Task: estimate the ML-r2SCAN result for the Mg-Cu-Ir-Pt compound Mg₉CuIr₇Pt₅ (space group Cmmm, #65).
Answer: bulk modulus 171 GPa

Task: estimate the ML-r2SCAN result for PuHfGe₃ (plutonium hafnium germanide) (space group P6₃/mmc, #194).
Answer: plasma energy ħω_p 1.93 eV

Task: estimate the ML-r2SCAN result for glassy (ZrO₂)₀.₅₇₉(HfO₂)₀.₃₂₈(P₂O₅)₀.₀₉₃ (remark: a learned potential made the glass).
Answer: DC dielectric constant 17.3

Task: estimate the ML-r2SCAN+rVV10 result for Y₆CTe₅ (space group P6₃/mmc, #194).
Answer: estimated E_gap 0.00 eV

Q: What does ML-r2SCAN with HSE06 band edges give for S vacancy in NaLiAl2Se2S2 (space group Cmcm) (remark: further charges may be stable)?
A: The (0/+) thermodynamic transition level above the valence band edge is 1.63 eV.

Q: What does ML-r2SCAN+rVV10 give for the TaN-ended Ta₂N(101̄1)–Bi(0001) interface (remark: this method failed a lab check)?
A: The reversible work per unit area to separate the interface into two free surfaces is 1.10 J/m^2.

Q: What does ML-r2SCAN+rVV10 give for GeSe monolayer contacted by Td-MoTe₂?
A: The ideal work of separation (unrelaxed) is 0.34 J/m^2.

Q: What does ML-PBEsol give for Hg3CdIn2O4(BO3)2 (space group P-1)?
A: The estimated E_gap is 0.77 eV.